Machine-learning estimates, not calculations

* Im-3 IrAs3(110) on P-4m2 AlInAs2(112) [zincblende (110)]: ML-predicted r²SCAN+rVV10 work per unit area to separate the interface into two free surfaces 1.4 J m-2
* silver copper sulfide (100) with an Ag₂BaS₂(10-11) overlayer: ML-predicted r²SCAN+rVV10 work per unit area to separate the interface into two free surfaces 0.5 J m-2
* lanthanum ferrite (100) with a Ba₃As₂O₈(01-12) overlayer: ML-predicted r²SCAN+rVV10 work per unit area to separate the interface into two free surfaces 1.4 J m-2
* Fd-3m PrMg2(110) on Fd-3m C(110): ML-predicted r²SCAN+rVV10 (remark: this method failed a lab check: work of separation) work per unit area to separate the interface into two free surfaces 3.6 J m-2
* aluminum niobate (110) with a RbTmS₂(0001) overlayer: ML-predicted r²SCAN+rVV10 work per unit area to separate the interface into two free surfaces 0.4 J m-2
* indium(110) with a SrTl(111) overlayer: ML-predicted r²SCAN+rVV10 work per unit area to separate the interface into two free surfaces 1.4 J m-2
* lead telluride (100) with a boron phosphide (110) overlayer: ML-predicted r²SCAN+rVV10 work per unit area to separate the interface into two free surfaces 0.9 J m-2
* ruthenium diantimonide (101) with a titanium monosilicide (210) overlayer: ML-predicted r²SCAN+rVV10 (remark: this method failed a lab check: work of separation) work per unit area to separate the interface into two free surfaces 2.3 J m-2
* Nb₅Ge₃(110) with a mercury polonide (110) overlayer: ML-predicted r²SCAN+rVV10 work per unit area to separate the interface into two free surfaces 2.6 J m-2
* Be(0001) on YF3(001) (β-YF3 structure): ML-predicted r²SCAN+rVV10 (remark: this method failed a lab check: a work of adhesion's change between two substrates) reversible work per unit area to separate the interface into two free surfaces 0.5 J m-2
* indium disilicate (010) with a ScNi₂(111) overlayer: ML-predicted r²SCAN+rVV10 (remark: this method failed a lab check: work of separation) work per unit area to separate the interface into two free surfaces 3.3 J m-2
* SrGa₂Te₄(010) with a thorium diselenide (101) overlayer: ML-predicted r²SCAN+rVV10 work per unit area to separate the interface into two free surfaces 0.4 J m-2
* platinum ditelluride (0001) with a MgPd(100) overlayer: ML-predicted r²SCAN+rVV10 work per unit area to separate the interface into two free surfaces 1.6 J m-2
* SrNiF₆(11-20) with a molybdenum diphosphide (010) overlayer: ML-predicted r²SCAN+rVV10 (remark: this method failed a lab check: work of separation) work per unit area to separate the interface into two free surfaces 1.4 J m-2
* CsHgF₃(100) with a TaNi₂(001) overlayer: ML-predicted r²SCAN+rVV10 (remark: this method failed a lab check: work of separation) work per unit area to separate the interface into two free surfaces 2.7 J m-2
* indium niobate (010) with a scandium monogermanide (001) overlayer: ML-predicted r²SCAN+rVV10 (remark: this method failed a lab check: work of separation) work per unit area to separate the interface into two free surfaces 2.2 J m-2
* MgSe₂(100) with a nickel subsulfide (10-11) overlayer: ML-predicted r²SCAN+rVV10 (remark: this method failed a lab check: work of separation) work per unit area to separate the interface into two free surfaces 0.6 J m-2
* P6422 TaSi2(10-10) on P4/mbm Nb3B2(100): ML-predicted r²SCAN+rVV10 work per unit area to separate the interface into two free surfaces 4.9 J m-2
* cobalt(II) fluoride (100) with an indium fluoride (01-12) overlayer: ML-predicted r²SCAN+rVV10 work per unit area to separate the interface into two free surfaces 0.8 J m-2
* Ag₂BaGeS₄(100) with a CoSn(10-10) overlayer: ML-predicted r²SCAN+rVV10 (remark: this method failed a lab check: work of separation) work per unit area to separate the interface into two free surfaces 1.4 J m-2
* YGa₂(0001) with a ZrMo₂(110) overlayer: ML-predicted r²SCAN+rVV10 work per unit area to separate the interface into two free surfaces 3.5 J m-2
* tantalum hemicarbide (10-10) with a Nb₃B₂(100) overlayer: ML-predicted r²SCAN+rVV10 work per unit area to separate the interface into two free surfaces 5.5 J m-2
* titanium disulfide (0001) with an osmium(10-11) overlayer: ML-predicted r²SCAN+rVV10 (remark: this method failed a lab check: work of separation) work per unit area to separate the interface into two free surfaces 2.1 J m-2
* KSmS₂(10-14) with a TbMg(100) overlayer: ML-predicted r²SCAN+rVV10 (remark: this method failed a lab check: work of separation) work per unit area to separate the interface into two free surfaces 1.4 J m-2
* copper gallium sulfide (101) with a lanthanum indate (100) overlayer: ML-predicted r²SCAN+rVV10 work per unit area to separate the interface into two free surfaces 1.2 J m-2
* antimony telluride (0001) with a thulium(0001) overlayer: ML-predicted r²SCAN+rVV10 (remark: this method failed a lab check: work of separation) work per unit area to separate the interface into two free surfaces 1.9 J m-2
* RbHoS₂(10-14) with a vanadium tetrasulfide (11-1) overlayer: ML-predicted r²SCAN+rVV10 work per unit area to separate the interface into two free surfaces 0.3 J m-2
* potassium magnesium fluoride (110) (cubic perovskite type)/chromium(110) interface: ML-predicted r²SCAN+rVV10 (remark: this method failed a lab check: a work of adhesion's change between two substrates) reversible work per unit area to separate the interface into two free surfaces 0.8 J m-2
* RbSmO₂(10-14) with a Co₂MnSi(110) overlayer: ML-predicted r²SCAN+rVV10 (remark: this method failed a lab check: work of separation) work per unit area to separate the interface into two free surfaces 1 J m-2
* BaNb₇O₉(001) with an YCu₅(10-10) overlayer: ML-predicted r²SCAN+rVV10 work per unit area to separate the interface into two free surfaces 2 J m-2
* titanium disilicide (111) [Fddd] with a PdHg(110) overlayer: ML-predicted r²SCAN+rVV10 work per unit area to separate the interface into two free surfaces 2.1 J m-2
* P63mc Ru7B3(10-10) on Im-3m Fe(110): ML-predicted r²SCAN+rVV10 work per unit area to separate the interface into two free surfaces 4.7 J m-2